{"compound": "IrSn2 on AlGaSb2 (001)", "method": "ML-r2SCAN", "interfacial energy σ [J m-2]": 0.7}
{"compound": "cubic manganese", "space_group": "I-43m, No. 217", "system": "tungsten dissolved at low concentration", "method": "ML-r2SCAN", "dissolution energy from the elemental solute [eV]": 0.3}